Crystal; Theory; Interfacial dipole [eV]
orthorhombic Ca3GeO (110)/tetragonal boron arsenate (100) interface; ML-r2SCAN+rVV10; -3.08
Pnma YF3(101) on Pm-3m CsBr(110); ML-r2SCAN+rVV10; 1.03